# ML estimates for materials that may not exist (not simulated directly)

Compound, Functional, Remark, W_sep [J/m2]
Pm-3m MgAu(110) on Pbcn Rh2S3(100), ML-r2SCAN+rVV10, this method failed a lab check, 1.66
orthorhombic iron diselenide (001)/indium monoselenide (0001) (P-6m2) stack, ML-r2SCAN+rVV10, this method failed a lab check, 0.29
perovskite Ti₃AlC(110)/trigonal samarium oxysulfide (01-11) stack, ML-r2SCAN+rVV10, this method failed a lab check, 1.91
half-Heusler niobium iron antimonide (110)/cubic xenon(111) stack, ML-r2SCAN+rVV10, this method failed a lab check, 0.21
Pnma CaSnO3(010) on I4mm BaSrTi2O6(110) [perovskite (100)], ML-r2SCAN+rVV10, this method failed a lab check, 3.00
"Fm-3m RbBr(100) on P-31c Ti3O(0001), fit 2", ML-r2SCAN+rVV10, this method failed a lab check, 0.86
orthorhombic Y₄C₅(100)/monoclinic bismuth dioxide (11-1) stack, ML-r2SCAN+rVV10, this method failed a lab check, 4.82
orthorhombic yttrium orthoaluminate (001)/trigonal hafnium disulfide (0001) stack, ML-r2SCAN+rVV10, this method failed a lab check, 0.39
cubic thallium bromide (110)/tetragonal MgAs₄(101) stack, ML-r2SCAN+rVV10, this method failed a lab check, 0.52
monoclinic niobium triselenide (001)/orthorhombic ditungsten carbide (101) stack, ML-r2SCAN+rVV10, this method failed a lab check, 2.44
"cubic lanthanum tristannide (110)/tetragonal AlInAs₂(001) [zincblende (100)] stack, fit 3", ML-r2SCAN+rVV10, this method failed a lab check, 1.17
orthorhombic Ag₂BaSnS₄(010)/cubic strontium fluoride (111) stack, ML-r2SCAN+rVV10, this method failed a lab check, 0.38